Machine-learning estimates, not calculations

Pm-3m NbO(110) on Ima2 Ca2Al2O5(010) was studied in surrogate r2SCAN+rVV10 (remark: this method failed a lab check: work of separation), where its work of separation equals 1.75 J/m².
Ce(111) bonded to ZrSi(111) was studied in surrogate r2SCAN+rVV10 (remark: this method has passed no lab check, and failed one on pairs that react), where its work of separation equals 2.61 J/m².
orthorhombic Ba2ZnSb2(110) deposited on phase III KNO3(11-20) was studied in surrogate r2SCAN+rVV10, where its work of separation equals 0.49 J/m².
rock-salt HoS(100) deposited on hexagonal Hf5Si3(10-10) was studied in surrogate r2SCAN+rVV10, where its work of separation equals 2.22 J/m².
Within surrogate r2SCAN+rVV10, fcc Pb(111) deposited on cubic ThN(100) is found to have a work of separation of 1.33 J/m².
MoSi2-type TaNi2(001) deposited on orthorhombic Ta5B6(010) was studied in surrogate r2SCAN+rVV10, where its work of separation equals 6.7 J/m².
Within surrogate r2SCAN+rVV10, cubic PbS(110) deposited on γ-Sr2GeSe4(100) is found to have a work of separation of 0.65 J/m².
Within surrogate r2SCAN+rVV10, Tl(0001) bonded to WO3(001) (remark: this method failed a lab check: a work of adhesion's change between two substrates) is found to have a work of separation of 0.67 J/m².